Surrogate-model predictions

2H-MoS2 [P63/mmc], N on S's site next to a vacancy of Mo | ML-HSE06 (remark: shallow levels aren't counted) | (−2/−3) level's depth below the conduction band minimum: 0.17 eV
2H-WSe2 [P63/mmc], As on W's site next to Cd on W's site | estimated HSE06 (remark: shallow levels aren't counted) | (0/−1) level's depth below the conduction band minimum: 1.16 eV